Estimated by a model fitted to DFT

Task: estimate the ML-r2SCAN+rVV10 result for orthorhombic Nb₂B₃(010) on a cubic Ca₃SnO(110) substrate (remark: this method failed a lab check: work of separation).
Answer: work of separation 1.32 J/m²